- interface of GaAs with In0.125Ga0.875As0.375P0.625, strained to AlAs (001): ML-HSE06 with spin–orbit coupling (remark: this method failed a lab check) conduction band offset of In0.125Ga0.875As0.375P0.625 with respect to GaAs 0.21 eV
- interface of GaAsSb (12.5% Sb) with In0.5625Al0.1875Ga0.25As0.8125P0.1875, strained to InP (001): ML-HSE06 with spin–orbit coupling (remark: this method failed a lab check) conduction band offset of In0.5625Al0.1875Ga0.25As0.8125P0.1875 with respect to GaAs0.875Sb0.125 0.05 eV
- interface of GaP with AlAsSb (68.75% Sb), strained to InP (110): ML-HSE06 with spin–orbit coupling (remark: this method failed a lab check) conduction band offset of AlAs0.3125Sb0.6875 with respect to GaP 0.50 eV
- Zn0.75Cd0.25Se0.6875Te0.3125/ZnSe0.625Te0.375 on InP(110): ML-HSE06 with spin–orbit coupling (remark: this method failed a lab check) conduction band offset of ZnSe0.625Te0.375 with respect to Zn0.75Cd0.25Se0.6875Te0.3125 0.21 eV